A fitted model's guesses for real and hypothetical materials

| formula | symmetry | method | magnetic moment [μB per atom] |
|---|---|---|---|
| cesium hexachlorotungstate(IV) | Fm-3m, No. 225 | ML-r2SCAN+U+rVV10 | 0.008 |
| Hf1 O6 Sr2 Y1 | P2_1/c, No. 14 | ML-r2SCAN meta-GGA | 0.096 |